Calculated results with some random noise added

Task: estimate the approximate HSE06 result for Cl on O's site next to F on O's site in alpha-Al2O3 (space group R-3c).
Answer: (0/2-) charge transition level above the VBM 7.15 eV

Task: estimate the approximate HSE06 result for a complex of Ge at the Si position and Ga at the Si position in 4H-carborundum.
Answer: (0/-) charge transition level above the VBM 0.57 eV

Q: What does approximate HSE06 give for a complex of N at the O position and C at the O position in HfO$_{2}$ (hafnium dioxide) (space group #29)?
A: The E$_{b}$ for Fermi level in the middle of the gap (energy cost of separating the pair) is 2.27 eV.

Task: estimate the approximate HSE06 result for Zn hopping between interstitial positions in Si$_{3}$N$_{4}$ (trisilicon tetranitride) (space group #176) (β-phase, doubly positive) (remark: The lowest form's or the saddle's largest moves, in the smaller cell and then in HSE06, add up to over 0.8 Å, so HSE06's value is less sure).
Answer: migration barrier along [0 0 1] 0.09 eV